Estimated by a model fitted to DFT

{"formula": "monoclinic hafnium dioxide", "case": "complex formed by strontium replacing hafnium and vanadium at an interstitial site", "xc": "surrogate HSE06", "binding energy (positive if they attract) (Sr_Hf(-2) + vanadium_i(+2) → Sr_Hf–vanadium_i(0)) [eV]": 1.37}
{"formula": "4H-SiC", "sg": "P63mc", "case": "Be on Si's site next to interstitial Li", "xc": "estimated HSE06", "binding energy (positive if they attract) (Be_Si(-2) + Li_i(+1) → Be_Si–Li_i(-1)) [eV]": 2.1}
{"formula": "wurtzite gallium(III) nitride", "case": "complex formed by titanium replacing gallium and vanadium at an interstitial site", "xc": "ML-HSE06", "binding energy (positive if they attract) (Ti_Ga(+1) + vanadium_i(+3) → Ti_Ga–vanadium_i(+4)) [eV]": -1.29}
{"formula": "monoclinic zirconium oxide", "case": "magnesium-tungsten pair (Mg_Zr–W_Zr)", "xc": "estimated HSE06", "binding energy (positive if they attract) (Mg_Zr(-2) + W_Zr(+2) → Mg_Zr–W_Zr(0)) [eV]": 1.09}
{"formula": "monoclinic gallia", "case": "carbon-niobium pair (C_O–Nb_Ga)", "xc": "ML-HSE06", "binding energy (positive if they attract) (C_O(+4) + Nb_Ga(+2) → C_O–Nb_Ga(+6)) [eV]": -2.24}
{"formula": "hexagonal lanthanum(III) oxide", "sg": "P3̄m1", "case": "carbon-vacancy pair (C_O–V_O)", "xc": "ML-estimated HSE06", "binding energy (positive if they attract) (Fermi level at the conduction band's bottom) [eV]": -0.2}
{"formula": "wurtzite aluminum nitride", "case": "scandium-chlorine pair (Sc_Al–Clᵢ)", "xc": "ML-estimated HSE06", "binding energy (positive if they attract) (Sc_Al(0) + Cl_i(-1) → Sc_Al–Cl_i(-1)) [eV]": 0.69}